Machine-learning estimates, not calculations

With ML-predicted HSE06, we obtain for the complex formed by a F-for-N substitution and interstitial N in gallium mononitride a binding energy (positive if they attract) (Fermi level at the conduction band's bottom) of 2.24 eV.
Calculations on the complex formed by a Br-for-O substitution and a Si-for-Ge substitution in argutite (germanium oxide) with ML-predicted HSE06 yield a binding energy (positive if they attract) (Fermi level at the valence band's top) of 0 eV.
Calculations on the complex formed by a P substitutional and Li in an interstitial position in elemental silicon with ML-predicted HSE06 yield a binding energy (positive if they attract) (P_Si(+1) + Li_i(+1) + 2 e⁻ → P_Si–Li_i(0)) of -0.01 eV.
With ML-HSE06, we obtain for In on Ge's site next to Si on Ge's site in diamond-cubic Ge (Fd-3m) a binding energy (positive if they attract) (In_Ge(-1) + Si_Ge(0) → In_Ge–Si_Ge(-1)) of 0 eV.
Calculations on interstitial Cr next to interstitial O in wurtzite AlN (P63mc) with ML-estimated HSE06 yield a binding energy (positive if they attract) (Cr_i(+2) + O_i(0) → Cr_i–O_i(+2)) of 0.98 eV.
Calculations on In on C's site next to a vacancy of C in 4H-SiC (P63mc) with ML-estimated HSE06 yield a binding energy (positive if they attract) (In_C(-1) + v_C(+2) → In_C–v_C(+1)) of 2.9 eV.
Calculations on the complex formed by an As-for-O substitution and F in an interstitial position in hafnium dioxide (No. 29) with ML-HSE06 yield a binding energy (positive if they attract) (Fermi level at mid-gap) of 0.29 eV.
With estimated HSE06, we obtain for Al on Zr's site next to interstitial Mn in HfZrO4 (Pc) (an ordered alloy) a binding energy (positive if they attract) (Al_Zr(-1) + Mn_i(-2) → Al_Zr–Mn_i(-3)) of 0.15 eV.
Calculations on the complex formed by a Cl-for-S substitution and O in an interstitial position in molybdenite (molybdenum(IV) sulfide) (No. 194) with surrogate HSE06 yield a binding energy (positive if they attract) (Cl_S(0) + O_i(0) → Cl_S–O_i(0)) of 0.15 eV.
Calculations on the complex formed by a Ga-for-Al substitution and a La-for-Al substitution in θ-aluminium oxide (No. 12) with ML-estimated HSE06 yield a binding energy (positive if they attract) (Ga_Al(0) + La_Al(+2) → Ga_Al–La_Al(+2)) of 0.04 eV.
Calculations on Be on Zr's site next to Ga on Zr's site in monoclinic ZrO2 (P21/c) with estimated HSE06 yield a binding energy (positive if they attract) (Be_Zr(0) + Ga_Zr(-1) → Be_Zr–Ga_Zr(-1)) of 0.98 eV.
With ML-estimated HSE06, we obtain for the complex formed by an In-for-Ga substitution and C in an interstitial position in beta-gallia a binding energy (positive if they attract) (between neutral defects) of 0.12 eV.
Calculations on the complex formed by a La-for-Ga substitution and a Te-for-As substitution in gallium monoarsenide with ML-estimated HSE06 yield a binding energy (positive if they attract) (La_Ga(0) + Te_As(+1) → La_Ga–Te_As(+1)) of 0.05 eV.
With surrogate HSE06, we obtain for the complex formed by a Ba-for-Si substitution and a Se-for-O substitution in low quartz (silicon(IV) oxide) a binding energy (positive if they attract) (Ba_Si(+1) + Se_O(+1) → Ba_Si–Se_O(+2)) of 4.84 eV.
With ML-estimated HSE06, we obtain for the complex formed by a Hf-for-Si substitution and a Zr-for-Si substitution in β-trisilicon tetranitride a binding energy (positive if they attract) (Hf_Si(0) + Zr_Si(0) → Hf_Si–Zr_Si(0)) of 0.03 eV.
With surrogate HSE06, we obtain for the complex formed by a Ba-for-W substitution and a P-for-W substitution in 2H-tungsten(IV) selenide (No. 194) a binding energy (positive if they attract) (Ba_W(0) + P_W(0) → Ba_W–P_W(0)) of 1.4 eV.